Surrogate-model predictions for known or invented materials (not calculations)

When Cl on O's site in Li7TaO6 (R3) is calculated with ML-r2SCAN with HSE06 band edges (remark: further charges may be stable), the (+/0) level relative to the valence band maximum is 5.17 eV.
We ran ML-r2SCAN+rVV10 on C17H14CuZn5S (P-1) and found that its shear modulus μ is 13.1 GPa.
When the GeCoTe4 homobilayer is calculated with ML-r2SCAN+rVV10 (remark: this method failed a lab check), the ideal work of separation is 0.501 J m⁻².
We ran ML-r2SCAN and r2SCAN+rVV10 on C6H12FeN8O8 (P-1) and found that its high-frequency relative permittivity is 3.39.
We ran ML-r2SCAN+rVV10 on Ni1 Sn3 Te5 (Cmmm, orthorhombic) and found that its predicted E_gap is 0.00 eV.
When Bi2 La3 Zn4 (C2/m, monoclinic) is calculated with ML-r²SCAN, the ωp is 2.39 eV.
We ran ML-PBEsol on C10H6BrNO2 (P-1) and found that its low-frequency dielectric constant is 4.49.
When La3 Pd1 Zn10 (Pmmm, orthorhombic) is calculated with ML-r²SCAN, the formation energy from the elements is -0.40 eV/atom.